Estimates, from a fitted model

# ML-estimated temperature of fusion [K]; ML-estimated bulk modulus B [GPa]; ML-estimated volume per atom [Å³ per atom]
F2: 78.0 4.01 15.15
Ga1 In1 P3 Tl1: 1066 73 23.8
N6 Nb1: 574 23.5 14.10
Fe1 Ga2 O7 Sn1 Sr1: 1714 103 13.91
Ge1 Li2 Mg1 S4: 1183 43.9 20.7
Pt3Au2 (P63/mmc): 1604 236 15.74
Au1 Si3: 1072 115 18.16
Er1 H3 La2 O9 Yb2: 1769 109 12.13
Cl9 K3 Tb2 (P-3m1): 937 18.4 29.2
Ni0.93Se0.4S0.6 (P6_3/mmc): 1258 104 14.54
Ca0.7Sr0.3F2: 1556 76 14.33
C12 Ca1: 2124 137 9.48
ZnMg4: 785 41.0 20.9
W7Sn: 2608 275 16.22
Cl9 I1 Pr1 Rb3: 798 14.3 31.8
Si1 Zn1: 777 78 17.01